Task: estimate the ML-r2SCAN+rVV10 result for IrSi (010) with a Sn (100) overlayer (remark: this method failed a lab check).
Answer: W_sep 2.16 J/m²